Compound & Space group & System & Theory & Remark & Result \\
\hline
AlNbMoO7 & P21/m & O vacancy, in the growth that favours it most & ML-r2SCAN with HSE06 band edges & further charges may be stable & ΔHf (EF = E_VBM + Eg/2) 0.10 eV \\
W2GaNbO6 & C2/m & K on W's site & an ML model of the study of a defect (r2SCAN, against HSE06's band edges, with one trapped carrier's self-interaction removed) & further charges may be stable & formation energy of the defect with the Fermi level at mid-gap, under growth conditions that favour it 3.96 eV \\
Ba3Sb2S7 & C2/c & S vacancy, in the growth that favours it most & ML-r2SCAN+rVV10 with HSE06 band edges & further charges may be stable & ΔHf (EF = E_VBM + Eg/2) 0.40 eV \\
V2O5 & Cc & interstitial S, in the growth that favours it most & ML-r2SCAN with HSE06 band edges & further charges may be stable & ΔHf (EF = E_VBM + Eg/2) -0.74 eV \\
tetragonal BeCdS2 & I-42d & vacant Cd site (Va_Cd), in the growth that favours it most & ML-r2SCAN+rVV10 with HSE06 band edges & further charges may be stable & ΔHf (EF = E_VBM + Eg/2) 1.08 eV \\
monoclinic C8H8Br2O2 & P21/c & vacant H site (Va_H), in the growth that favours it most & ML-r2SCAN with HSE06 band edges & further charges may be stable & ΔHf (EF = E_VBM + Eg/2) 1.75 eV \\
orthorhombic GaNa3P2 & Ibam & substitutional Zn on the Ga site (Zn_Ga) & an ML model of the study of a defect (r2SCAN+rVV10, against HSE06's band edges) & further charges may be stable & formation energy of the defect with the Fermi level at mid-gap, under growth conditions that favour it 0.17 eV \\
orthorhombic ZnCd2Se3 & Imm2 & interstitial H atom (H_i), in the growth that favours it most & ML-r2SCAN+rVV10 with HSE06 band edges & further charges may be stable & ΔHf (EF = E_VBM + Eg/2) 1.56 eV \\
orthorhombic GaAgTeSe & I212121 & interstitial Pt atom (Pt_i) & an ML model of the study of a defect (r2SCAN+rVV10, against HSE06's band edges, with one trapped carrier's self-interaction removed) & further charges may be stable & formation energy of the defect with the Fermi level at mid-gap, under growth conditions that favour it 1.91 eV \\
tetragonal HoAsO4 & I41/amd & substitutional C on the O site (C_O), in the growth that favours it most & ML-r2SCAN with HSE06 band edges & further charges may be stable & ΔHf (EF = E_VBM + Eg/2) 5.65 eV \\
rhombohedral Ga2CaAs2 & R-3m & substitutional C on the As site (C_As), in the growth that favours it most & ML-r2SCAN with HSE06 band edges & further charges may be stable & ΔHf (EF = E_VBM + Eg/2) 1.14 eV \\
monoclinic Ca2Si2SbAs3 & C2 & interstitial Be atom (Be_i) & an ML model of the study of a defect (r2SCAN, against HSE06's band edges) & further charges may be stable & formation energy of the defect with the Fermi level at mid-gap, under growth conditions that favour it 2.09 eV \\
GaAl4Sb5 & Imm2 & Tm on the Ga site, defect formation energy minimized over growth conditions & ML-r2SCAN+rVV10 with HSE06 band edges & further charges may be stable & ΔHf (EF = E_VBM + Eg/2) 1.98 eV \\
monoclinic Nb2Sr4O9 & P21/c & vacant O site (Va_O), in the growth that favours it most & ML-r2SCAN with HSE06 band edges & further charges may be stable & ΔHf (EF = E_VBM + Eg/2) -1.37 eV \\
tetragonal Mg3SrSiN4 & I41/a & substitutional O on the N site (O_N), in the growth that favours it most & ML-r2SCAN with HSE06 band edges & further charges may be stable & ΔHf (EF = E_VBM + Eg/2) 0.23 eV \\
rhombohedral ordered Cd0.5Zn0.5Te & R3m & substitutional S on the Te site (S_Te) & an ML model of the study of a defect (r2SCAN, against HSE06's band edges) & further charges may be stable & formation energy of the defect with the Fermi level at mid-gap, under growth conditions that favour it 0.15 eV \\
monoclinic ordered Hg0.5Cd0.5P2 & Pc & substitutional S on the P site (S_P), in the growth that favours it most & ML-r2SCAN+rVV10 with HSE06 band edges & further charges may be stable & ΔHf (EF = E_VBM + Eg/2) 1.13 eV \\
rhombohedral HfY2CaO6 & R3 & vacant O site (Va_O), in the growth that favours it most & ML-r2SCAN with HSE06 band edges & further charges may be stable & ΔHf (EF = E_VBM + Eg/2) -0.16 eV \\
SiSeS & Cmmm & O on Se's site, in the growth that favours it most & ML-r2SCAN+rVV10 with HSE06 band edges & further charges may be stable & ΔHf (EF = E_VBM + Eg/2) 1.02 eV \\
cubic BiPdLa & F-43m & vacant Bi site (Va_Bi), in the growth that favours it most & ML-r2SCAN with HSE06 band edges & further charges may be stable & ΔHf (EF = E_VBM + Eg/2) 2.68 eV \\
trigonal La2Se3 & P-3m1 & native Se interstitial (Se_i), in the growth that favours it most & ML-r2SCAN with HSE06 band edges & further charges may be stable & ΔHf (EF = E_VBM + Eg/2) 1.30 eV \\
hexagonal CrBeLa3S7 & P63 & interstitial Pt atom (Pt_i) & an ML model of the study of a defect (r2SCAN, against HSE06's band edges) & further charges may be stable & formation energy of the defect with the Fermi level at mid-gap, under growth conditions that favour it 1.90 eV \\
cubic Cu3Y3Sb4 & I-43d & substitutional Sn on the Sb site (Sn_Sb), in the growth that favours it most & ML-r2SCAN with HSE06 band edges & further charges may be stable & ΔHf (EF = E_VBM + Eg/2) 0.62 eV \\
rhombohedral MgHgSeS & R3m & substitutional Ru on the Hg site (Ru_Hg), in the growth that favours it most & ML-r2SCAN+rVV10 with HSE06 band edges & further charges may be stable & ΔHf (EF = E_VBM + Eg/2) 1.99 eV \\